Estimates, from a fitted model

# ML-estimated lattice thermal conductivity [W m⁻¹ K⁻¹]
Y2TiO5: 4.23
Ti4.8Zr0.2Sn3: 4.24
BaSbS3: 0.86
CdSnN2: 26.0
DyGa4Os2: 3.53
SnP2Te: 2.70
ErTaP4: 7.9
Cu3As0.75Sb0.25S4: 2.91
La0.048Eu0.912Fe4Sb11.94: 1.58
Mn5Te5.1Se0.9 [Cmmm]: 1.21
Na2P3In2: 1.98
CdS0.94Se0.06 [P63mc]: 7.8
La3SiNaSe7: 0.94
Sb1.92As0.08Te3: 0.91
Cu2CdSe2 [Pnma]: 0.94
YYb6Sn6: 1.85
Nb0.86Co0.9Ir0.1Sb: 3.69
Cs6GaAs3: 0.347
SiBiSe3 [R-3]: 1.29
Sr3GaBi3: 0.84
RhPS [F-43m]: 30.6
Sb2TePt: 2.41
ZrCuS: 4.48
In2SnTe4: 0.63